Machine-learning estimates, not calculations

When Zr on Ga's site next to interstitial Cu in β-Ga2O3 in C2/m is calculated with ML-DFT-HSE06, the complex binding energy for neutral defects (isolated defects minus complex) is 0.92 eV.
When Cu on Ge's site next to Sn on Ge's site in diamond-cubic Ge in Fd-3m is calculated with ML-predicted DFT-HSE06 (remark: shallow levels aren't counted), the (-/3-) CTL below the CBM is 0.06 eV.